Task: estimate the ML-r²SCAN result for Sr$_{5}$B$_{4}$O$_{10}$F$_{2}$ [No. 63] (T = 300 K).
Answer: phonon thermal conductivity of the isotopically pure crystal 1.2 W/m-K

Q: What does ML-HSE06 give for the (11$\bar{1}$) face of ordered SrSnAs$_{1.5}$P$_{0.5}$ [No. 5] (from the bulk band edges)?
A: The VBM depth below vacuum is 4.3 eV.

Q: What does an ML model of a dielectric-dependent hybrid+SOC give for the junction between β-(In$_{0.125}$Ga$_{0.875}$)$_{2}$O$_{3}$ and β-(Al$_{0.75}$Ga$_{0.25}$)$_{2}$O$_{3}$, pseudomorphic on β-Al$_{0.5}$Ga$_{1.5}$O$_{3}$($\bar{2}$01) (remark: this method failed a lab check)?
A: The conduction band offset ΔE$_{c}$ (positive if lower in the first layer) is 1.3 eV.

Task: estimate the ML-r²SCAN+U and HSE06 result for BiFeO3 [Pcca].
Answer: static dielectric constant κ 29

Task: estimate the ML-r²SCAN+rVV10 with HSE06 band edges result for a Te vacancy in GaTe [No. 12] (remark: further charges may be stable).
Answer: (-1/0) acceptor level above the valence band 0.9 eV

Q: What does ML-r²SCAN+U+rVV10 and HSE06 give for MnRbCl$_{3}$ [No. 185]?
A: The static dielectric constant κ is 8.

Q: What does ML-r²SCAN with hybrid band edges give for a-Al$_{0.5}$Ta$_{0.5}$O$_{1.71}$N$_{0.19}$ on SiGe (remark: a learned potential made the glass; this method failed a lab check)?
A: The conduction-edge offset (insulator minus the semiconductor) is 1.2 eV.

Q: What does ML-r²SCAN give for AlHfSc$_{2}$N [No. 123]?
A: The bulk elastic modulus is 133 GPa.

Task: estimate the ML-HSE06 result for Cr vacancy in DyCrSe3 [Pnma] (remark: further charges may be stable; 4f levels left out).
Answer: (-1/0) acceptor level above the valence band 0.2 eV

Q: What does ML-r²SCAN+rVV10 with HSE06 band edges give for Pt(001) on ThO2(110) (fluorite structure)?
A: The n-type Schottky barrier height is 3.6 eV.

Q: What does ML-r²SCAN+rVV10 with HSE06 band edges give for osmium(0001) on antimony trioxide (100) (valentinite type)?
A: The n-type Schottky barrier height is 1.3 eV.

Q: What does ML-r²SCAN+rVV10 give for CaSb4Cl2 [I4/m]?
A: The average electron effective mass is 0.3 m₀.

Task: estimate the ML-r²SCAN+rVV10 result for K2NbCl4F2 [C2/m].
Answer: average electron effective mass 16 m₀

Q: What does ML-r²SCAN give for Sc$_{2}$TlKS$_{4}$ [No. 187] (remark: without LO-TO splitting)?
A: The top zone-centre optical mode is 351 cm^-1.

Q: What does ML-r²SCAN+rVV10 give for AlLi$_{3}$F$_{6}$ [No. 223]?
A: The estimated band gap E$_{g}$ is 7.7 eV.

Task: estimate the ML-r²SCAN result for amorphous SiO2/HfO2 with an oxide layer of 75% Po and 25% Sc (remark: a learned potential made the glass; this method failed a lab check; the HfO2 is largely crystalline).
Answer: shift in threshold voltage -0.78 V

Q: What does ML-r²SCAN give for Li2LaReO2Se2 [C2/m]?
A: The m$_{h}$ is 1.6 m₀.

Q: What does ML-r²SCAN give for AgBaAsO4 [I-4]?
A: The m$_{h}$ is 4 m₀.

Q: What does ML-r²SCAN+U give for Gd2Mo2O7 [I41/a] (remark: without LO-TO splitting)?
A: The top zone-centre optical mode is 722 cm^-1.

Task: estimate the ML-r²SCAN result for Ga$_{7}$Cu$_{3}$Ge$_{4}$P$_{4}$Au$_{2}$ [No. 162].
Answer: free-carrier plasma frequency 3.0 eV

Q: What does ML-r²SCAN+rVV10 give for cubic MgPd(110) covered by cubic lithium(100) (remark: this method failed a lab check)?
A: The work of separation per unit area is 1.6 J m⁻².

Q: What does ML-r²SCAN+U give for CoCu$_{2}$Gd$_{2}$Pb$_{2}$O$_{10}$ [No. 14]?
A: The shear modulus is 55 GPa.

Task: estimate the ML-r²SCAN result for an isolated Ta solute atom in W [No. 194].
Answer: enthalpy of solution from the pure element -0.3 eV

Q: What does ML-r²SCAN with hybrid band edges give for a-Hf$_{0.5}$Si$_{0.5}$O$_{1.45}$P$_{0.36}$ on gallium nitride (remark: a learned potential made the glass; this method failed a lab check)?
A: The conduction-edge offset (insulator minus the semiconductor) is 2.4 eV.